Sm3BeCrS7 (P6_3, hexagonal) by ML-r²SCAN -> electron effective mass mn* (density of states) 5.2 m_0
K3Nb2S11 (C2/c, monoclinic) by ML-r2SCAN+rVV10 -> electron effective mass mn* (density of states) 6.2 m_0
Sr2MnHfS5 (P-4m2, tetragonal) by ML-r2SCAN+rVV10 -> electron effective mass mn* (density of states) 0.73 m_0
BiTe2Br4 (P-1, triclinic) by ML-r2SCAN+rVV10 -> electron effective mass mn* (density of states) 2.7 m_0
K6IrW9C2O36 (C2/c, monoclinic) by ML-r²SCAN -> electron effective mass mn* (density of states) 6.6 m_0
Cs2Hg3At8 (C2/m, monoclinic) by ML-r2SCAN+rVV10 -> electron effective mass mn* (density of states) 0.30 m_0
C5H9VN2O8 (C222_1, orthorhombic) by ML-r2SCAN+rVV10 -> electron effective mass mn* (density of states) 14.4 m_0
CsNa2RhCl8 (P2/m) by ML-r2SCAN+U+rVV10 -> electron effective mass mn* (density of states) 9.7 m_0
MgCuCaF6 (C2, monoclinic) by ML-r2SCAN+U -> electron effective mass mn* (density of states) 19.3 m_0
SrAlSi5O2N7 (P1, triclinic) by ML-r2SCAN+rVV10 -> electron effective mass mn* (density of states) 0.43 m_0
ZrFe2SnO6 (P1, triclinic) by ML-r2SCAN+U -> electron effective mass mn* (density of states) 0.42 m_0
Na2InGe2Cl7 (Imm2, orthorhombic) by ML-r2SCAN+rVV10 -> electron effective mass mn* (density of states) 1.32 m_0
MnTcO4Br (C2/m, monoclinic) by ML-r2SCAN+U -> electron effective mass mn* (density of states) 7.7 m_0
Hf2CoRhSb2 (Pm, monoclinic) by ML-r²SCAN -> electron effective mass mn* (density of states) 2.9 m_0
In2LaYSe4 (P2/m, monoclinic) by ML-r2SCAN+rVV10 -> electron effective mass mn* (density of states) 1.83 m_0
NiGeTeO6 (R3) by ML-r2SCAN+U -> electron effective mass mn* (density of states) 0.32 m_0
Ga2ClF5 (P4/mbm, tetragonal) by ML-r²SCAN -> electron effective mass mn* (density of states) 0.46 m_0
C2H6Br4SeTe (P2_1/c, monoclinic) by ML-r2SCAN+rVV10 -> electron effective mass mn* (density of states) 1.69 m_0
Sr4Ag2SnPbCl16 (P-1, triclinic) by ML-r2SCAN+rVV10 -> electron effective mass mn* (density of states) 3.4 m_0
SrCaBiPO6 (P222, orthorhombic) by ML-r²SCAN -> electron effective mass mn* (density of states) 1.77 m_0
La3MnAlSe7 (P63) by ML-r2SCAN+rVV10 -> electron effective mass mn* (density of states) 7.8 m_0
Ta4Co5Bi5 (P4/n, tetragonal) by ML-r²SCAN -> electron effective mass mn* (density of states) 2.19 m_0
Rb3TlO2 (Pnma, orthorhombic) by ML-r²SCAN -> electron effective mass mn* (density of states) 1.59 m_0
SrBiSbAu2S5 (Pnna, orthorhombic) by ML-HSE06 with spin–orbit coupling -> electron effective mass mn* (density of states) 0.49 m_0
Cu5PdGe5O14(CO4) (P1, triclinic) by ML-r2SCAN+U+rVV10 -> electron effective mass mn* (density of states) 7.9 m_0
ZnNbF6 (P312, trigonal) by ML-r²SCAN -> electron effective mass mn* (density of states) 17.2 m_0
PbBr3 (C2/m, monoclinic) by ML-r2SCAN+rVV10 -> electron effective mass mn* (density of states) 3.9 m_0
C13H9FP2O4 (C2, monoclinic) by ML-r2SCAN+rVV10 -> electron effective mass mn* (density of states) 6.8 m_0
KSrBr3 (P-6, hexagonal) by ML-r2SCAN+rVV10 -> electron effective mass mn* (density of states) 0.37 m_0
LuGa3O6 (Pna21) by ML-r²SCAN -> electron effective mass mn* (density of states) 0.32 m_0
Sr2Se3 (Iba2, orthorhombic) by ML-r2SCAN+U -> electron effective mass mn* (density of states) 1.31 m_0
Hf2Ni2AlAs (I-42d, tetragonal) by ML-r²SCAN -> electron effective mass mn* (density of states) 1.15 m_0